Machine-learning estimates, not calculations

Q: What does ML-HSE06 give for an interstitial Li atom adjacent to Li at an interstitial site in Si-I?
A: The equilibrium binding energy at the valence band's top is -0.39 eV.

Q: What does estimated HSE06 give for Re substituting for Hf in the first coordination shell of La at a site normally held by Hf in monoclinic HfO2 (remark: shallow levels aren't counted)?
A: The transition level below conduction band (-2/-3) is 0.43 eV.

Task: estimate the estimated HSE06 result for interstitial W atoms with charge +4 in Al2O3 (corundum).
Answer: hopping barrier for long-range diffusion 3.67 eV

Task: estimate the estimated HSE06 result for a Ni_Zr substitution beside Lu replacing a Zr atom in monoclinic ZrO2 in P21/c.
Answer: pair binding energy (Lu_Zr(-1) + Ni_Zr(0) → Lu_Zr–Ni_Zr(-1)) 0.27 eV

Q: What does estimated HSE06 give for the N_Si-Cl_i pair in 4H-SiC (remark: shallow levels aren't counted)?
A: The ε(+1/0) − E_V is 1.41 eV.

Task: estimate the ML-estimated HSE06 result for Hf at a Ga site beside As on the N site in wurtzite GaN in P63mc (remark: shallow levels aren't counted).
Answer: transition level above valence band (+2/+1) 0.04 eV